# Properties predicted by machine learning for possibly hypothetical materials (not first-principles results)

With ML-r2SCAN+SOC, we obtain for Li$_{2}$KBO$_{3}$ [P1] a r2SCAN gap with the coupling of 5.00 eV.